Surrogate-model predictions for real and hypothetical materials (not first-principles results):

According to ML-r²SCAN+rVV10 with HSE06 band edges, the LiCl(110)/Ba(110) interface has an electron barrier of 1.85 eV.
At the ML-r²SCAN+rVV10 with HSE06 band edges level, the WO3(010)/W(110) interface shows an electron barrier of -0.15 eV.